Surrogate-model predictions

{"formula": "zinc-blende BAs", "case": "substitutional Lu on the B sublattice beside Be in place of one B atom", "xc": "estimated HSE06", "complex binding energy, Be_B(-1) + Lu_B(0) → Be_B–Lu_B(-1) [eV]": 0.05}
{"formula": "wurtzite GaN", "sg": "P63mc", "case": "vacancy of N next to interstitial Ni", "xc": "ML-estimated HSE06", "reaction energy gain for v_N(0) + Ni_i(0) → v_N–Ni_i(0) [eV]": 1.54}
{"formula": "diamond cubic Si", "sg": "Fd-3m", "case": "Ag on Si's site next to Sb on Si's site", "xc": "ML-estimated HSE06", "binding energy (positive if they attract) (between neutral defects) [eV]": 1.12}
{"formula": "bulk hexagonal BN", "case": "I atom occupying a N site next to substitutional Si on the B sublattice", "xc": "ML-HSE06", "fixed-charge binding energy for I_N(+1) + Si_B(0) → I_N–Si_B(+1) [eV]": 3.15}
{"formula": "diamond-cubic Ge", "sg": "Fd-3m", "case": "Al_Ge-In_Ge pair", "xc": "ML-predicted HSE06", "binding energy (attraction positive) for Al_Ge(-1) + In_Ge(-1) + h⁺ → Al_Ge–In_Ge(-1) [eV]": -0.27}
{"formula": "w-AlN", "case": "complex of B substituting for Al and Sn in place of one Al atom", "xc": "ML-estimated HSE06", "binding energy (positive if they attract) (between neutral defects) [eV]": 0.48}
{"formula": "bixbyite In2O3", "sg": "Ia-3", "case": "substitutional beryllium on the indium sublattice paired with magnesium replacing an indium atom", "xc": "estimated HSE06", "binding energy when E_F lies at mid-gap [eV]": 0.24}
{"formula": "tetragonal GeO2", "case": "substitutional Hf on the Ge site and an extra K atom between lattice sites on neighbouring sites", "xc": "ML-estimated HSE06", "charge-conserving binding energy for Hf_Ge(0) + K_i(+1) → Hf_Ge–K_i(+1) [eV]": 0.14}
{"formula": "alpha-quartz SiO2", "sg": "P3221", "case": "1NN complex of substitutional I on the O site with an interstitial F atom", "xc": "ML-estimated HSE06", "fixed-charge binding energy for I_O(0) + F_i(-1) → I_O–F_i(-1) [eV]": 0.86}
{"formula": "SiGe, ordered as zinc blende (the real alloy is random)", "case": "As on Si's site next to Pt on Si's site", "xc": "surrogate HSE06", "charge-neutral pair binding energy [eV]": 0.88}
{"formula": "zinc-blende CdTe", "case": "interstitial Te atom adjacent to Sn on the Cd sublattice", "xc": "ML-predicted HSE06", "complex binding energy with E_F at mid-gap [eV]": 0.24}
{"formula": "wurtzite ZnO", "sg": "P63mc", "case": "complex of F at an O site and a Mn_i interstitial", "xc": "ML-estimated HSE06", "binding energy for F_O(+1) + Mn_i(+3) → F_O–Mn_i(+4) [eV]": -1.49}
{"formula": "monoclinic HfO2", "case": "Sc on Hf's site next to interstitial N", "xc": "ML-HSE06", "fixed-charge binding energy (q = 0) [eV]": 0.62}
{"formula": "bulk 2H-WSe2", "case": "arsenic in place of one tungsten atom next to a titanium atom occupying a tungsten site", "xc": "ML-predicted HSE06", "fixed-charge binding energy for As_W(-1) + Ti_W(-1) → As_W–Ti_W(-2) [eV]": -0.24}
{"formula": "bixbyite Sc2O3", "case": "nearest-neighbour configuration of one Hf atom in place of a host Sc atom and one N atom in place of a host O atom", "xc": "ML-HSE06", "binding energy (attraction positive) for Hf_Sc(+1) + N_O(+1) → Hf_Sc–N_O(+2) [eV]": -0.21}
{"formula": "β-Ga2O3", "case": "substitutional Zr on the Ga sublattice next to a Li_i interstitial", "xc": "ML-HSE06", "binding energy (attraction positive) for Zr_Ga(+1) + Li_i(+1) → Zr_Ga–Li_i(+2) [eV]": -0.39}